Machine-learning estimates, not calculations

compound	symmetry	case	functional	remark	result
ordered Hf0.5Zr0.5O2	Pc	Fe_Hf-Sr_Hf, an ordered alloy	ML-predicted DFT-HSE06	-	E_bind (positive if bound) for (Fe_Hf–Sr_Hf)′ formed from Fe_Hf′ + Sr_Hf× 0.81 eV
m-HfO2	-	Cu_i-N_i	ML-estimated DFT-HSE06	-	E_bind (positive if bound) for (Cu_i–N_i)•••• formed from Cu_i•• + N_i•• -0.54 eV
monoclinic ZrO2	P2_1/c	Ba_Zr-Cl_i	estimated DFT-HSE06	-	E_bind (positive if bound) for n-type limit, E_F = E_c 0.37 eV
hexagonal BN	-	Cu_i migration, -1 charge state	ML-estimated DFT-r2SCAN	-	migration barrier 0.11 eV
θ-Al2O3	C2/m	Ba_Al-H_i	ML-DFT-HSE06	shallow levels aren't counted	(2+/+) charge transition level above the VBM 0.63 eV
ZB GaAs	-	Ta_Ga-Te_As	ML-predicted DFT-HSE06	-	E_bind (positive if bound) for (Ta_Ga–Te_As)••• formed from Ta_Ga•• + Te_As• -0.75 eV